Approximate values from a learned model for known or invented materials (not simulated directly):

tetragonal Cl4O2OsRb2 in I4/mmm was studied in ML-r²SCAN, where its high-frequency dielectric constant equals 2.89. tetragonal GeInLaRh in P4/nmm was studied in ML-r²SCAN, where its predicted VBM–CBM gap equals 0.00 eV.